Estimates, from a fitted model

Moreover, Sr5Gd2Ta2Nb4O23 has an ML-estimated static dielectric constant ε(0) of 30. LiBSb2O7 (C2) is described by an ML-estimated dielectric constant of 10.4. CdCS3 is characterized by an ML-estimated static dielectric constant of 9.5. The ML-estimated dielectric constant associated with RbMnCl3 is 6.5.